| Formula | Symmetry | Case | Functional | Remark | Result |
|---|---|---|---|---|---|
| trigonal Mg3Rh2H12 | P-3 | H-site N, in the growth environment that most promotes this defect | ML-r2SCAN with HSE06 band edges | further charges may be stable | formation energy with Fermi level in mid gap 2.13 eV |
| Td-MoTe2/Bi2Te3 monolayer contact | - | - | ML-r2SCAN+rVV10 with HSE06 band edges | this method failed a lab check | electron barrier -0.20 eV |
| tetragonal NaK2Br3 | I4/mmm | - | ML-r2SCAN+rVV10 | - | hole mass 2.82 m_e |
| Cmcm Y3Ge4(001)/Fd-3m ZnCr2O4(100) interface | - | - | ML-r2SCAN+rVV10 | this method failed a lab check | work of separation 2.63 J/m² |
| crystalline AlMo gate on a-Al2O3, interfacial oxygen 4.5 nm⁻² | - | - | ML-r2SCAN meta-GGA | a learned potential made the glass; this method failed a lab check | effective work function 4.22 eV |
| monoclinic SeOCl2 (111) | P21/c | - | ML-r2SCAN+rVV10 | - | ionization energy 7.55 eV |
| Ibam SiS2(010)/C2/m Al2O3(100) heterojunction | - | - | ML-r2SCAN+rVV10 with HSE06 band edges | - | valence offset (film less substrate) 0.85 eV |
| cubic Zr12Cr3W9C20 | F-43m | - | ML-r2SCAN+rVV10 | - | estimated band gap 0.00 eV |
| melt-quenched amorphous Si0.7Y0.3O1.85 | - | - | an ML model of a learned potential | - | density 3.10 g/cm³ |
| amorphous Sb86Al9Ga5 oxide | - | - | ML-r2SCAN meta-GGA | a learned potential made the glass | static dielectric constant 14.0 |
| junction between In0.0625Al0.125Ga0.8125N and AlN, (0001) orientation, at the in-plane lattice constant of GaN | - | - | ML-HSE06 with spin–orbit coupling | this method failed a lab check | hole barrier from the first layer into the second 0.49 eV |
| orthorhombic YSn2Ge | Cmcm | - | ML-r2SCAN meta-GGA | - | shear modulus 36.1 GPa |
| tetragonal ScZn2 | P4/mmm | - | ML-r2SCAN meta-GGA | - | energy of formation -0.36 eV/atom |
| K-ended KMgF3(001)/TiAl(101) interface | - | - | ML-r2SCAN+rVV10 with HSE06 band edges | - | electron barrier 3.34 eV |
| ZrSc on amorphous SiO2 | - | - | ML-r2SCAN meta-GGA | a learned potential made the glass; this method failed a lab check | effective work function 3.43 eV |
| trigonal Sm2Ni2Ge3AsO14 | P-3 | - | ML-r2SCAN meta-GGA | - | plasma frequency 0.66 eV |